# Surrogate-model predictions for real and hypothetical materials

When a (100)-oriented UNiBaS₃ surface (No. 217) is calculated with ML-r2SCAN, the IP is 3.08 eV.
We ran ML-r2SCAN on a (010)-oriented Mg₂NbP₃O₁₂ surface (No. 70) and found that its IP is 7.67 eV.